Surrogate-model predictions

{"compound": "monoclinic Ga2O3 (100) deposited on half-Heusler LiAlGe (110)", "method": "estimated r²SCAN+rVV10", "ideal work of separation [J/m²]": 1.24}
{"compound": "P-43m Cu3TaSe4(110) on Fm-3m Na2S(110)", "method": "estimated r²SCAN+rVV10", "ideal work of separation [J/m²]": 0.78}